At the ML-r²SCAN+rVV10 level, rhombohedral CsBS2 (space group R-3c, No. 167) shows an electron effective mass of 2.9 electron masses.
At the ML-r²SCAN+U level, tetragonal cobalt orthovanadate (space group P4/mmm, No. 123) shows an electron effective mass of 5.8 electron masses.
At the ML-r²SCAN+rVV10 level, orthorhombic Cs2Ca3S4 (space group Ibam, No. 72) shows an electron effective mass of 0.49 electron masses.
According to ML-DFT-r2SCAN, orthorhombic yttrium orthovanadate (space group Pnc2, No. 30) has an electron effective mass of 5.0 electron masses.
At the ML-r²SCAN+rVV10 level, monoclinic Hg3HfSe2H6 (space group P21/c, No. 14) shows an electron effective mass of 0.41 electron masses.
According to ML-r²SCAN+rVV10, monoclinic UCd2Cu2Ag2Se5S (space group Pm, No. 6) has an electron effective mass of 4.2 electron masses.
At the ML-r²SCAN+rVV10 level, tetragonal NdAgCl4 (space group P4/nbm, No. 125) shows an electron effective mass of 0.86 electron masses.
At the ML-DFT-r2SCAN level, orthorhombic Na7NbP4 (space group Pmn21, No. 31) shows an electron effective mass of 2.77 electron masses.
According to ML-r²SCAN+rVV10, triclinic Ga20H22Mo2F2O8 (space group P-1, No. 2) has an electron effective mass of 0.98 electron masses.
According to ML-r²SCAN+rVV10, monoclinic C10H12O3 (space group P21, No. 4) has an electron effective mass of 6.8 electron masses.
At the ML-r²SCAN+rVV10 level, BiIrBr6 (space group C2) shows an electron effective mass of 1.46 electron masses.
According to ML-DFT-r2SCAN, monoclinic lead sesquioxide (space group P21/c, No. 14) has an electron effective mass of 1.37 electron masses.
At the ML-r²SCAN+rVV10 level, tetragonal Be5SiP2 (space group I-4m2, No. 119) shows an electron effective mass of 0.30 electron masses.
According to ML-r²SCAN+rVV10, rhombohedral NaBiSeTe (space group R3m, No. 160) has an electron effective mass of 0.209 electron masses.
According to ML-r²SCAN+U+rVV10, cubic Cs2NaVCl6 (space group Fm-3m, No. 225) has an electron effective mass of 11.0 electron masses.
At the ML-r²SCAN+rVV10 level, triclinic TiCu3PoO6F2 (space group P1, No. 1) shows an electron effective mass of 4.7 electron masses.